hexagonal MgZrZn4 (P6/mmm) by ML-r²SCAN => cohesive energy (E_coh) 2.46 eV atom⁻¹
trigonal RbY2SnPd2Au2 (P3m1) by ML-r²SCAN => cohesive energy (E_coh) 4.18 eV atom⁻¹
monoclinic SrRh3Ge3 (C2/m) by ML-r²SCAN => cohesive energy (E_coh) 4.93 eV atom⁻¹
monoclinic La3Pt4Al7 (C2/m) by ML-r2SCAN+rVV10 => cohesive energy (E_coh) 5.54 eV atom⁻¹
orthorhombic Zr4Sc11Al4Ni2PdPt8 (Amm2) by ML-r²SCAN => cohesive energy (E_coh) 5.72 eV atom⁻¹
Au2V3Co (R-3m) by ML-r²SCAN => cohesive energy (E_coh) 4.32 eV atom⁻¹
orthorhombic LaPdSe3 (Cmc21) by ML-r²SCAN => cohesive energy (E_coh) 4.40 eV atom⁻¹
monoclinic Al2In14Bi7Te (P2/m) by ML-r2SCAN+rVV10 => cohesive energy (E_coh) 2.73 eV atom⁻¹